Rough figures, taken from calculations and perturbed at random

β-Ga2O3, F at a site normally held by O and substitutional N on the O site on neighbouring sites
functional: approximate HSE06
binding energy (positive if they attract) (F_O(+1) + N_O(0) → F_O–N_O(+1)): 0.21 eV